{"formula": "AuW on amorphous Al2O3", "xc": "ML-DFT (r2SCAN)", "remark": "a learned potential made the glass; this method failed a lab check", "effective work function [eV]": 4.56}
{"formula": "SrBi2O6", "sg": "P-31m, trigonal", "case": "(11-20) surface plane, from the bulk band edges", "xc": "ML-DFT (r2SCAN)", "ionization energy [eV]": 7.73}
{"formula": "amorphous Ba27Sn16Se30Te27", "xc": "ML-r²SCAN with HSE06's shift", "remark": "a learned potential made the glass; this method failed a lab check", "estimated Tauc gap [eV]": 1.45}
{"formula": "HfScTa5Zn6Ag", "sg": "Amm2, orthorhombic", "xc": "ML-DFT (r2SCAN)", "shear modulus [GPa]": 68}
{"formula": "Y3O4Br", "sg": "Cmcm, orthorhombic", "case": "antisite bromine on the oxygen sublattice", "xc": "ML-hybrid DFT (HSE06)", "remark": "further charges may be stable", "transition level above valence band (0/-1) [eV]": 5.41}
{"formula": "ordered In0.75Al0.25N", "sg": "Cm, monoclinic", "case": "magnesium-on-indium substitution", "xc": "ML-r²SCAN with HSE06 band edges", "remark": "further charges may be stable", "transition level above valence band (0/-1) [eV]": 0.16}
{"formula": "Hf9W4B", "sg": "P63/mmc, hexagonal", "case": "(10-11) surface plane", "xc": "an ML model of the study of adsorption in HSE06+D4 (starting from r²SCAN's structures)", "adsorption energy of NH3 by HSE06+D4 [eV]": -1.55}
{"formula": "1L-BiOI/Cu3Au(111)", "xc": "ML-r²SCAN+rVV10 with HSE06 band edges", "remark": "this method failed a lab check", "electron barrier [eV]": -0.45}
{"formula": "K7Nb8O24", "sg": "Pm-3m, cubic", "case": "(210) surface plane", "xc": "ML-DFT (r2SCAN)", "work function [eV]": 5.36}
{"formula": "BaY2Si3O10", "sg": "P-1, triclinic", "case": "fluorine-on-oxygen substitution", "xc": "ML-r²SCAN with HSE06 band edges", "remark": "further charges may be stable", "transition level above valence band (+1/0) [eV]": 5.39}
{"formula": "ZrUCoC3", "sg": "P2/m, monoclinic", "xc": "ML-r²SCAN+rVV10", "formation energy [eV/atom]": -0.42}
{"formula": "a-Co0.58Nb0.42", "xc": "ML-DFT (r2SCAN)", "remark": "a learned potential made the glass; the modulus is about 15% above a fully relaxed glass's", "Young's modulus [GPa]": 142}
{"formula": "LaEuZn8Au12", "sg": "P-6m2, hexagonal", "case": "neutral zinc vacancy, Zn-rich", "xc": "ML-DFT (r2SCAN)", "formation energy [eV]": 0.71}
{"formula": "AgHg2AlSe4", "sg": "I-42m, tetragonal", "case": "(001) surface plane, from the bulk band edges", "xc": "ML-r²SCAN+rVV10", "ionization energy [eV]": 5.48}
{"formula": "two-layer NiSeO3", "xc": "ML-r²SCAN+rVV10", "remark": "this method failed a lab check", "work of separation [J/m²]": 0.344}
{"formula": "hafnium silicon telluride", "sg": "P-3m1, trigonal", "case": "(10-11) surface plane", "xc": "ML-DFT (r2SCAN)", "surface energy [J/m2]": 0.52}
{"formula": "CaCu3Hf4O12", "sg": "Im-3", "xc": "ML-r²SCAN+U+rVV10", "formation energy [eV/atom]": -2.91}
{"formula": "BaTiO3/SrZr0.75Hf0.25O3 on LaAl0.25Sc0.75O3(001)", "xc": "an ML model of a dielectric-dependent hybrid + spin-orbit coupling", "remark": "this method failed a lab check", "electron barrier from the first layer into the second [eV]": 1.97}
{"formula": "Al2Si4Pd7Pt7", "sg": "P4mm, tetragonal", "xc": "ML-DFT (r2SCAN)", "formation energy [eV/atom]": -0.75}
{"formula": "1L-PtSe2/NiAl(110)", "xc": "ML-r²SCAN+rVV10", "unrelaxed work of separation [J/m²]": 1.09}
{"formula": "nickel", "sg": "Pm-3n, cubic", "case": "dilute-limit Co incorporation", "xc": "ML-DFT (r2SCAN)", "heat of solution from its element [eV]": -0.01}
{"formula": "CuAl", "sg": "P63/mmc, hexagonal", "case": "(20-23) surface plane", "xc": "ML-RPBE", "adsorption energy of OH by RPBE [eV]": -1.15}
{"formula": "ordered Sn0.25Ge0.5Si0.25", "sg": "I-42d, tetragonal", "xc": "ML-DFT (r2SCAN)", "mean lattice thermal conductivity with one isotope of each element at 300 K by the Boltzmann equation in r2SCAN [W/(m K)]": 34}
{"formula": "TaPtSe5", "sg": "Cmcm", "xc": "ML-r²SCAN+rVV10", "formation energy [eV/atom]": -0.60}